Rough figures, taken from calculations and perturbed at random.

For the ΔEv (bottom layer relative to the top layer) for 1L-copper tungsten sulfide/1L-PbFI (remark: this method failed a lab check: barrier for holes), the approximate r2SCAN+rVV10 with HSE06 band edges value is about -0.5 eV.
System: 1L-lanthanum oxybromide/1L-In2Se3-oct; functional: approximate r2SCAN+rVV10 with HSE06 band edges; ΔEc (top layer relative to the bottom layer): about 3.1 eV.
The approximate HSE06 number for the E(impurity in Si0.5Ge0.5) − E(impurity in Ge) of Li as an interstitial at the interface of Si0.5Ge0.5 on Ge(001) (1.55×10¹⁴ per cm²) (remark: the alloy is an ordered stand-in) is about -0.32 eV.
With exchange and correlation described by approximate HSE06, the metastable charge-state transition level (7+/6+) referenced to the VBM for the (N_O–N_O) defect complex in anatase TiO2 (remark: N_O–N_O(+6) may not be converged; a level of N_O–N_O may be missing) is 0.7 eV.
As for the (C_O–Nb_Hf) defect complex in monoclinic HfO2, the E(d = 4.24 Å) − E(nearest pair) for q = -1 (lowest found) with approximate r2SCAN comes out at about 1.23 eV.
The table lists the approximate dielectric-dependent hybrid with spin–orbit coupling ΔEc (second layer relative to the first layer) for the AgTa0.25Nb0.75O3/strontium stannate heterojunction (substrate: AgTa0.25Nb0.75O3(001)) (remark: this method failed a lab check: barrier for electrons) as about 1.06 eV.
Note on 1L-CaFI/1L-molybdenum disulfide: ΔEc (top layer relative to the bottom layer) with approximate r2SCAN+rVV10 with HSE06 band edges is 2.38 eV.
The 3D migration barrier that approximate HSE06 assigns to vacancy-mediated beryllium diffusion on the scandium sublattice in scandium oxide Sc2O3 (#206, bixbyite, q = -4) (remark: The guest and the vacancy have formal charges of one sign, so they may repel, and be kept together only by the definition) is 1.94 eV.
If you need the association energy (neutral defects, positive = bound) for the (Ge_La–Y_La) defect complex in hexagonal La2O3, approximate HSE06 gives 0.28 eV.
For the dopant segregation energy (interface minus Si bulk) for Pb in place of Ge or Si at the interface of Si0.5Ge0.5 on Si(111) (0.65×10¹⁴ per cm²) (remark: the alloy is an ordered stand-in), the approximate r2SCAN value is about 0.02 eV.
Going by approximate r2SCAN+rVV10 with HSE06 band edges, the ΔEv (film relative to the substrate) for R-3m RbErS2(0001) on Fd-3m La2Zr2O7(110) (remark: 4f levels left out) should be 1.77 eV.
Result for Ge migration by the interstitial mechanism in MgO (Fm-3m, rock-salt, charge 0), approximate r2SCAN level, Em (3D, upper bound): about 0.3 eV.
Approximate PBE0 | Si vacancy in ZrSiO4 (I41/amd) (remark: v_Si can rearrange into a lower defect) | metastable charge-state transition level (3−/4−) referenced to the VBM | about 3.00 eV
The approximate r2SCAN with HSE06 band edges value of the n-type Schottky barrier height for boron arsenide (110) covered by NbPt2 (remark: this method failed its lab check) is about 1.51 eV.
